Estimates, from a fitted model

Columns: ML-estimated fundamental gap [electron-volts]; ML-estimated total thermal conductivity [W/(m K)]
LiLaSe4Ge: 2.19, 1.10
Al₀.₉In₀.₁As: 2.22, 17.7
Mg₂Ga₁.₆₆Al₀.₃₄Se₅: 2.59, 2.25
CrTa₃Bi₄O₁₂: 2.05, 1.29
Ca10P8Cl2O29: 7.30, 2.08
Eu₂SiTe₄: 1.26, 0.93
Pb₀.₉₅Cu₀.₀₅TiO₃: 3.40, 2.51
Fe₂ZnSe₄: 0.52, 3.58
P₂BNO₅: 7.19, 7.1
Ca4FeCl5Se3: 2.29, 1.54
ZnSn₀.₁Sb₀.₉: 0.60, 2.33
Bi₀.₄Si₀.₆In₂S₄: 2.02, 0.72
BiSbS₄: 1.33, 1.09
Ba₀.₃Sr₂.₇N₀.₉₄O₀.₀₄Bi: 0.86, 1.17
CuGa₀.₂₉Cr₀.₇₁O₂ [R3̄m]: 2.96, 3.88
AgK₅Ge₂Se₇: 2.19, 0.53
InHg4As5.7Br0.3: 0.59, 0.83
DyH₉N₃Cl₃: 5.59, 1.40
Na₂S₃Pt: 1.49, 1.88
Be₃Sb₁.₀₃Bi₀.₉₇: 0.20, 7.4
Na2.95K0.05BiO4: 2.63, 2.68
Lu0.95Pr0.05PS4 [I41/amd]: 3.19, 2.48
Ag₅PS₄Br₂ [Amm2]: 2.56, 0.223
Se₃Si₂Te₂As₂ [R3̄m]: 1.18, 0.93
Ga₄CdSeAs₄: 1.29, 5.6
Cu2O4Se0.94Si0.06: 2.55, 2.10
Zn₀.₂Cd₀.₈InAsSe: 0.96, 3.46
WS₀.₆Se₁.₄: 1.73, 27.4
WGe₃O₆: 2.42, 5.4
InTbBa₂Se₅: 2.26, 0.72
H2O0.1S0.9 [Pbcm]: 4.72, 2.43
Ge₀.₉₆₉Ga₀.₀₂₆Mo₀.₀₀₄₇W₀.₀₀₀₃O₂: 4.67, 16.8